Surrogate-model predictions

compound & theory & remark & work of separation [J/m²] \\
\hline
LaSeF (0001) (P6_3/mmc) grown on GeSb2Te4 (0001) (R-3m) & surrogate r²SCAN+rVV10 & - & 0.33 \\
Fm-3m TiN(100) on Pm-3m YPt3(100) & surrogate r²SCAN+rVV10 & - & 3.06 \\
TiAlN2 (001) (P4/mmm) [rock salt (100)] grown on LaMg2 (100) (Fd-3m) & surrogate r²SCAN+rVV10 & - & 1.4 \\
WC (11-20) (P-6m2) grown on TiO2 (110) (P4_2/mnm) & surrogate r²SCAN+rVV10 & this method failed a lab check: work of separation & 2.02 \\
SrNb6O16 (010) (Amm2) grown on Bi2Ti4O11 (100) (C2/c) & surrogate r²SCAN+rVV10 & - & 0.9 \\
film of Ag (001) on B-terminated YB2 (0001) & surrogate r²SCAN+rVV10 & this method has passed no lab check, and failed one on pairs that react & 3.07 \\
RuO2 (110) (P4_2/mnm) grown on Ni2In3 (01-11) (P-3m1) & surrogate r²SCAN+rVV10 & - & 1.88 \\
Tc (10-10) (P6_3/mmc) grown on CaWO4 (101) (I4_1/a) & surrogate r²SCAN+rVV10 & this method failed a lab check: work of separation & 0.88 \\
MgB2 (10-10) (P6/mmm) grown on PdCu3 (110) (Pm-3m) & surrogate r²SCAN+rVV10 & - & 3.9 \\
Ti3AlC (100) (Pm-3m) grown on Zr (0001) (P6_3/mmc) & surrogate r²SCAN+rVV10 & - & 3.86 \\
Fm-3m Al(111) on Fm-3m ThN(100) & surrogate r²SCAN+rVV10 & - & 1.82 \\
YB2 (10-11) (P6/mmm) grown on BaTiF6 (11-20) (R-3m) & surrogate r²SCAN+rVV10 & this method failed a lab check: work of separation & 0.97 \\